Estimated by a model fitted to DFT

rutile GeO₂, Pt hopping between interstitial positions, +2 charge state | ML-estimated DFT (r2SCAN) | migration barrier 1.14 eV
ZnTe (F-43m), N migration by the interstitial mechanism, zinc-blende, charge -2 | ML-predicted hybrid DFT (HSE06) | migration barrier 1.06 eV
polar orthorhombic HfO₂, Cr hopping between interstitial positions, +2 charge state | ML-hybrid DFT (HSE06) | migration barrier 2.74 eV
fluorite-type CaF₂, Mo hopping between interstitial positions, +2 charge state | ML-hybrid DFT (HSE06) | migration barrier 2.04 eV
GaP, Si hopping between interstitial positions, +2 charge state | ML-estimated DFT (r2SCAN) | migration barrier 1.19 eV
hexagonal La₂O₃, Si hopping between interstitial positions, +2 charge state | ML-estimated DFT (r2SCAN) | migration barrier 1.44 eV
bixbyite In₂O₃, Re hopping between interstitial positions, +3 charge state | estimated DFT (r2SCAN) | migration barrier 1.87 eV
AlAs, Mo hopping between interstitial positions, neutral | estimated DFT (r2SCAN) | migration barrier 1.52 eV
Ge, Hf hopping between interstitial positions, +2 charge state | surrogate DFT (r2SCAN) | migration barrier 1.55 eV
cuprite Cu₂O, S hopping between interstitial positions, neutral | ML-DFT (r2SCAN) | migration barrier 0.49 eV
BN (F-43m), Cu migration by the interstitial mechanism, zinc-blende, charge 0 | ML-hybrid DFT (HSE06) | migration barrier 0.52 eV
TiO2 (P42/mnm), Cr migration by the interstitial mechanism, rutile, charge +1 | surrogate DFT (r2SCAN) | migration barrier 1.16 eV
rutile SnO₂, Br hopping between interstitial positions, -1 charge state | surrogate DFT (r2SCAN) | migration barrier 0.39 eV
Ga2O3 (C2/m), Sr migration by the vacancy mechanism, β-phase, on Ga's site, paired with a vacancy of Ga, charge -4 | ML-predicted DFT (r2SCAN) | migration barrier 2.4 eV
wurtzite BeO, diffusion of O-site S via O vacancies, -2 charge state | ML-estimated DFT (r2SCAN) | migration barrier 5.46 eV
tetragonal ZrO₂, Ga hopping between interstitial positions, +3 charge state | estimated DFT (r2SCAN) | migration barrier 1.93 eV
ZnO (P63mc), Fe migration by the vacancy mechanism, wurtzite, on Zn's site, paired with a vacancy of Zn, charge +1 | ML-hybrid DFT (HSE06) | migration barrier 1.52 eV
rhombohedral LaAlO₃, In hopping between interstitial positions, +3 charge state | ML-estimated hybrid DFT (HSE06) | migration barrier 1.14 eV
3C-SiC, Ni hopping between interstitial positions, +2 charge state | ML-hybrid DFT (HSE06) | migration barrier 2.82 eV
AlN, Ge hopping between interstitial positions, -2 charge state | surrogate hybrid DFT (HSE06) | migration barrier 1.58 eV
InP (F-43m), Pd migration by the interstitial mechanism, zinc-blende, charge +1 | ML-hybrid DFT (HSE06) | migration barrier 0.47 eV
tetragonal SrTiO₃, Re hopping between interstitial positions, +3 charge state | estimated DFT (r2SCAN) | migration barrier 2.16 eV
θ-Al₂O₃, diffusion of Al-site Ta via Al vacancies, -3 charge state | ML-DFT (r2SCAN) | migration barrier 2.79 eV
bixbyite Sc₂O₃, Be hopping between interstitial positions, +2 charge state | ML-estimated DFT (r2SCAN) | migration barrier 1.55 eV
rhombohedral LiTaO₃, Co hopping between interstitial positions, +3 charge state | estimated DFT (r2SCAN) | migration barrier 2.46 eV
ordered ferroelectric Hf₀.₅Zr₀.₅O₂, Te hopping between interstitial positions, neutral | ML-estimated hybrid DFT (HSE06) | migration barrier 1.04 eV
Si, Au hopping between interstitial positions, -1 charge state | surrogate hybrid DFT (HSE06) | migration barrier 0.61 eV
CdTe (F-43m), Mn migration by the vacancy mechanism, zinc-blende, on Cd's site, paired with a vacancy of Cd, charge -2 | ML-estimated DFT (r2SCAN) | migration barrier 1.4 eV